compound & symmetry & case & functional & migration barrier [eV] \\
\hline
HfS$_2$ & P-3m1 & S vacancy (V$_{\mathrm{S}}$) diffusion, ion charge: -2, path: the easiest & ML-r2SCAN+rVV10 on a learned potential's paths & 1.74 \\